(10-17)-oriented InZn7Ca6Te7Se7 surface in R3, No. 146 by ML-r2SCAN -> E_surf 0.4 J/m²
HfS2 monolayer supported on NiAl (110) by ML-r2SCAN+rVV10 -> work of separation without relaxation 0.6 J/m²
Cs2K2TiSiF12 in P-3m1 by ML-HSE06 -> estimated bandgap energy 6.8 eV
Sr2Ba3O5 in P1, No. 1 by ML-r2SCAN -> estimated bandgap energy 2.8 eV